Machine-learning estimates, not calculations

Within ML-hybrid DFT (HSE06), Ag on C's site next to P on Si's site in 3C-SiC (space group F-43m) (remark: shallow levels aren't counted) is found to have a trap level Et − Ev (0/1-) of 1.31 eV. Within ML-estimated DFT (r2SCAN), migration of the N interstitial in polar orthorhombic HfO2 (charge state -1) is found to have a migration barrier of 1.04 eV. Na on Zr's site next to interstitial Co in HfZrO4 (space group Pc) (an ordered alloy) was studied in estimated hybrid DFT (HSE06) (remark: shallow levels aren't counted), where its trap level Et − Ev (1+/0) equals 1.52 eV. Se on N's site next to Si on Ga's site in wurtzite GaN (space group P63mc) was studied in ML-estimated hybrid DFT (HSE06), where its binding energy Eb (energy cost of separating the pair) for EF = Ev + Eg/2 equals -0.77 eV. The vanadium interstitial paired with Pd on a lattice site in Si was studied in surrogate hybrid DFT (HSE06), where its binding energy Eb (energy cost of separating the pair) for n-type limit, EF = Ec equals 1.51 eV. A Fe-for-Al substitution paired with a Cu-for-Al substitution in sapphire (Al2O3) was studied in estimated hybrid DFT (HSE06) (remark: shallow levels aren't counted), where its trap level Et − Ev (1-/2-) equals 4.01 eV. An O interstitial paired with a Ta-for-Ga substitution in β-Ga2O3 was studied in ML-estimated hybrid DFT (HSE06), where its binding energy Eb (energy cost of separating the pair) for (Ta_{Ga}-O_{i})[0] formed from Ta_{Ga}[2+] + O_{i}[2-] equals 2.87 eV. Within estimated hybrid DFT (HSE06), an O interstitial paired with a C-for-O substitution in monoclinic ZrO2 (space group No. 14) is found to have a binding energy Eb (energy cost of separating the pair) for (C_{O}-O_{i})[4+] formed from C_{O}[4+] + O_{i}[0] of 4.41 eV.